Estimates for ideal, clean interfaces

Compound & Functional & Remark & Work of separation [J/m²] \\
\hline
LaNi2(110) [Fd-3m] on Al(111) [Fm-3m] & ML-r2SCAN+rVV10 & - & 2.7 \\
SrTl(110) [Pm-3m] on BeSe(110) [F-43m] & ML-r2SCAN+rVV10 & this method failed a lab check: work of separation & 0.7 \\
P-62m TaN(10-11) on Pm-3m TaIr3(110) & ML-r2SCAN+rVV10 & - & 4.2 \\
Ge4As2Te7(0001) [R-3m] on Cs2Se3(110) [Cmc21] & ML-r2SCAN+rVV10 & - & 0.3 \\
Nb2C(201) [Pnma] on Ti3InN(100) [Pm-3m] & ML-r2SCAN+rVV10 & - & 4.6 \\
Pm-3n Nb3Te(111) on Imm2 Cu2SnTe3(101) & ML-r2SCAN+rVV10 & - & 2.7 \\
Pm-3m TmMg(100) on I4/mmm TaNi2(001) & ML-r2SCAN+rVV10 & - & 3.7 \\
Ce(111) deposited on B-terminated VB2(0001) & ML-r2SCAN+rVV10 & this method has passed no lab check, and failed one on pairs that react & 4.5 \\
ScNi2(110) [Fd-3m] on Mo3Te4(10-11) [R-3] & ML-r2SCAN+rVV10 & - & 2.3 \\
CaZnF4(001) [I41/a] on Ag2BaSnSe4(001) [I222] & ML-r2SCAN+rVV10 & - & 0.5 \\
CdTe(110) [F-43m] on BaS(100) [Fm-3m] & ML-r2SCAN+rVV10 & - & 0.4 \\
CuCl(110) [F-43m] on SrN6(001) [Fddd] & ML-r2SCAN+rVV10 & - & 0.4 \\
VB2(10-12) [P6/mmm] on Li2AgSb(100) [F-43m] & ML-r2SCAN+rVV10 & this method failed a lab check: work of separation & 2.3 \\
Y2C(10-14) [R-3m] on NaCl(100) [Fm-3m] & ML-r2SCAN+rVV10 & this method failed a lab check: work of separation & 0.3 \\
RuTe2(100) [Pa-3] on Ga2Se3(010) [Cc] & ML-r2SCAN+rVV10 & - & 0.7 \\
TaAs2(10-1) [C2/m] on CdSe(100) [F-43m] & ML-r2SCAN+rVV10 & this method failed a lab check: work of separation & 0.9 \\
P-3m1 Ta2C(0001) on R-3m KPrO2(10-14) & ML-r2SCAN+rVV10 & this method failed a lab check: work of separation & 1 \\
Au(001) deposited on rutile-structured SiO2(100) & ML-r2SCAN+rVV10 & this method failed a lab check: a work of adhesion's change between two substrates & 0.4 \\
I4/mcm Ta2B(211) on R-3m AgScO2(11-20) & ML-r2SCAN+rVV10 & this method failed a lab check: work of separation & 2.6 \\
ScTaO4(110) [P2/c] on CaF2(111) [Fm-3m] & ML-r2SCAN+rVV10 & - & 0.9 \\
ZrGe2(001) [Cmcm] on PtSn2(110) [Fm-3m] & ML-r2SCAN+rVV10 & - & 1.5 \\
MoC(10-10) [P-6m2] on Ag(100) [Fm-3m] & ML-r2SCAN+rVV10 & - & 2.7 \\
Re(0001) [P63/mmc] on Bi2Te3(0001) [R-3m] & ML-r2SCAN+rVV10 & this method failed a lab check: work of separation & 1.6 \\
SiTe2(01-11) [P-3m1] on GeTe(100) [Fm-3m] & ML-r2SCAN+rVV10 & this method failed a lab check: work of separation & 0.2 \\
P63/mmc Ti3Al(0001) on Cmcm SnSe(010) & ML-r2SCAN+rVV10 & this method failed a lab check: work of separation & 2.2 \\
SrRuO3(010) [Pnma] on Au2O3(010) [Fdd2] & ML-r2SCAN+rVV10 & this method failed a lab check: work of separation & 1.9 \\
MoN(10-10) [P63mc] on LaSF(001) [P4/nmm] & ML-r2SCAN+rVV10 & this method failed a lab check: work of separation & 1.1 \\
I4/mmm NbPd3(101) on Cmcm Fe3Al2Si4(001) & ML-r2SCAN+rVV10 & - & 5.1 \\
LaRh(010) [Cmcm] on Ca2PI(10-14) [R-3m] & ML-r2SCAN+rVV10 & this method failed a lab check: work of separation & 0.7 \\
LaSn3(110) [Pm-3m] on HfZrO4(001) [P-1] [baddeleyite (001)] & ML-r2SCAN+rVV10 & this method failed a lab check: work of separation & 1 \\
Hf(0001) on MoC(10−11) (tungsten carbide structure) & ML-r2SCAN+rVV10 & this method has passed no lab check, and failed one on pairs that react & 4.6 \\
Mo(110) [Im-3m] on V2C(110) [Pbcn] & ML-r2SCAN+rVV10 & - & 5.1 \\